## AlPt3Sr2Ge4 (P-4m2, No. 115)
ML-DFT (r2SCAN) results
real relative permittivity (n² − k²) at 633 nm: -4.3

## ordered SrAg2Ga0.5Al1.5 (P-4m2, No. 115)
ML-DFT (r2SCAN) results
real relative permittivity (n² − k²) at 633 nm: -15.3

## Sr2Pd4In3Sn (P-4m2)
ML-DFT (r2SCAN) results
real relative permittivity (n² − k²) at 633 nm: -13.5

## Rh3MoTi4 (I4/mmm, No. 139)
ML-DFT (r2SCAN) results
real relative permittivity (n² − k²) at 633 nm: 4.8